# ML estimates

According to ML-HSE, the (01-1) surface of HoEr3Hf2S10 (space group P1) (from the bulk band edges) (remark: 4f levels left out) has an ionization potential (IP) of 6.38 eV.
According to ML-HSE, CsF(110) surface (space group Fm-3m) (from the bulk band edges) has an ionization potential (IP) of 6.70 eV.
At the ML-HSE level, NbScO$_{4}$(100) surface (space group I4$_{1}$/amd) (from the bulk band edges) shows an ionization potential (IP) of 8.59 eV.
At the ML-r²SCAN+rVV10 level, the (130) surface of SrBiAgSe2S (space group Cmcm) (from the bulk band edges) shows an ionization potential (IP) of 4.60 eV.
According to ML-HSE, LiCoS$_{2}$(11-20) surface (space group R-3m) (from the bulk band edges) has an ionization potential (IP) of 6.03 eV.
According to ML-HSE, the (100) surface of Be2PoTe (space group Pmc21) (from the bulk band edges) has an ionization potential (IP) of 5.15 eV.
At the ML-r²SCAN level, SrLa$_{2}$In$_{2}$O$_{7}$(101) surface (space group P4$_{2}$/mnm) (from the bulk band edges) shows an ionization potential (IP) of 4.71 eV.
At the ML-HSE level, AgPbI$_{3}$(010) surface (space group Cmcm) (from the bulk band edges) shows an ionization potential (IP) of 6.22 eV.